{"formula": "Ag2HgSnSe3S", "sg": "Cm", "case": "As on Sn's site", "xc": "ML-HSE06", "remark": "further charges may be stable", "(+1/0) charge transition level above the VBM [eV]": 0.54}
{"formula": "tristrontium tungstate", "sg": "R-3", "case": "point defect N_O", "xc": "ML-HSE06", "remark": "further charges may be stable", "(+1/0) charge transition level above the VBM [eV]": 1.68}
{"formula": "changchengite (BiIrS)", "case": "point defect Br_S", "xc": "ML-HSE06", "remark": "further charges may be stable", "(+1/0) charge transition level above the VBM [eV]": 1.39}
{"formula": "hafnium titanate", "sg": "P-1", "case": "point defect Ti_i", "xc": "ML-HSE06", "remark": "further charges may be stable", "(+1/0) charge transition level above the VBM [eV]": 4.36}
{"formula": "strontium selenite", "sg": "P21/m", "case": "point defect Sm_Sr", "xc": "ML-HSE06", "remark": "further charges may be stable; 4f levels left out", "(+1/0) charge transition level above the VBM [eV]": 3.65}
{"formula": "SrGa2O4", "sg": "Pna21", "case": "interstitial O", "xc": "ML-HSE06", "remark": "further charges may be stable", "(+1/0) charge transition level above the VBM [eV]": 1.18}
{"formula": "YCuTe2", "sg": "P3m1", "case": "point defect Cr_Cu", "xc": "ML-DD-RSH-CAM", "remark": "further charges may be stable", "(+1/0) charge transition level above the VBM [eV]": 0.35}
{"formula": "CaSnSbP", "sg": "I212121", "case": "point defect O_P", "xc": "ML-HSE06", "remark": "further charges may be stable", "(+1/0) charge transition level above the VBM [eV]": 0.41}
{"formula": "TmBN2", "sg": "R-3m", "case": "point defect Si_B", "xc": "ML-r2SCAN with HSE06 band edges", "remark": "further charges may be stable; 4f levels left out", "(+1/0) charge transition level above the VBM [eV]": 2.33}
{"formula": "Ba3Ga6Si6S8O16", "sg": "P-3m1", "case": "point defect Cr_Ga", "xc": "ML-HSE06", "remark": "further charges may be stable", "(+1/0) charge transition level above the VBM [eV]": 1.23}
{"formula": "Ba2Ca(BO3)2", "sg": "C2/m", "case": "point defect Si_B", "xc": "ML-r2SCAN with HSE06 band edges", "remark": "further charges may be stable", "(+1/0) charge transition level above the VBM [eV]": 3.60}
{"formula": "K3VO3S", "sg": "P21/m", "case": "point defect Mo_V", "xc": "ML-r2SCAN with HSE06 band edges", "remark": "further charges may be stable", "(+1/0) charge transition level above the VBM [eV]": 3.01}